| Formula | Symmetry | Method | Remark | Result |
|---|---|---|---|---|
| Rh$_6$Ag$_6$Ga$_9$Al$_4$Mg$_{11}$ | P2/m | ML-r2SCAN | - | E$_{form}$ -0.4 eV atom⁻¹ |
| CuTcO4 | C2/m | ML-r2SCAN | - | static dielectric constant ε$_0$ 10 |
| Pb$_2$OsSrO$_6$ | P2$_1$/c | ML-PBEsol+U | without LO-TO splitting | highest phonon wavenumber at q = 0 (without LO–TO splitting) 717 1/cm |
| amorphous Se$_{0.5}$As$_{0.43}$Ge$_{0.07}$ | - | ML-r²SCAN+rVV10 | a learned potential made the glass | formation energy per atom (E$_{form}$) 0.0 eV atom⁻¹ |